ML estimates for real and hypothetical materials:

| Crystal | Symmetry | System | Functional | Remark | Result |
|---|---|---|---|---|---|
| rhombohedral MoSi2P4 | R3m, rhombohedral | Mo interstitial, in the growth environment that most promotes this defect | ML-r2SCAN+rVV10 with HSE06 band edges | further charges may be stable | ΔHf (EF = E_VBM + Eg/2) 3.36 eV |
| ZrO2–largely disordered La3Cr interface | - | - | ML-r²SCAN | a learned potential made the glass | unrelaxed work of separation 4.21 J m⁻² |